Formula, Symmetry, Case, Method, Remark, Transition level above valence band (+1/0) [eV]
Zn3BeSe4, P-43m, interstitial Se, ML-HSE, further charges may be stable, 0.5
MgTlSnSe4, I-4, antisite Sn on the Mg sublattice (Sn(Mg)), ML-r²SCAN+rVV10 with HSE06 band edges, further charges may be stable, 0.7
CuHg2GaS4, I-4, substitutional C impurity at the Ga site (C(Ga)), ML-r²SCAN with HSE06 band edges, further charges may be stable, 0.9
CuCdAlTe3, Cm, substitutional Mg impurity at the Al site (Mg(Al)), ML-HSE, further charges may be stable, 0.0
BaTe3O8, C2/c, native O interstitial (O(i)), ML-r²SCAN with HSE06 band edges, further charges may be stable, 1.2
MgZnS2, Pmc21, substitutional Al impurity at the Zn site (Al(Zn)), ML-r²SCAN with HSE06 band edges, further charges may be stable, 3.8
C14H18N4, Pc, missing N atom (v(N)), ML-r²SCAN with HSE06 band edges, further charges may be stable, 0.5
ZnWO4, P2/c, C on O's site, ML-r²SCAN with HSE06 band edges, further charges may be stable, 2.9
CsRuO4(O2)Cl, P1, native Cl interstitial (Cl(i)), ML-r²SCAN with HSE06 band edges, further charges may be stable, 1.3
MgVAsO6, P-31c, H interstitial (H(i)), ML-r²SCAN with HSE06 band edges, further charges may be stable, 2.3
Hg2SiSe4, P21/m, antisite Si on the Se sublattice (Si(Se)), ML-r²SCAN+rVV10 with HSE06 band edges, further charges may be stable, 0.7
CuPt2S4, P2/m, H interstitial (H(i)), ML-DD-RSH-CAM, further charges may be stable, 0.9